# Properties predicted by machine learning for known or invented materials (not first-principles results)

| Compound | Space group | Method | Result |
|---|---|---|---|
| Ba₃YRh₁₂ | #28 | ML-r2SCAN meta-GGA | incompressibility 120 GPa |
| TeHf₃O₂ (10-11) | #194 | ML-DFT-LDA | surface formation energy 1.23 J/m² |